ML estimates for materials that may not exist (not simulated directly):

Task: estimate the ML-HSE06+SOC result for the In₀.₄₃₇₅Ga₀.₅₆₂₅As₀.₅₆₂₅P₀.₄₃₇₅–Al₀.₁₂₅Ga₀.₈₇₅As₀.₇₅P₀.₂₅ heterointerface, coherently strained to (001)-oriented In₀.₂₅Ga₀.₇₅As (remark: this method failed a lab check).
Answer: hole barrier from the first layer into the second -0.12 eV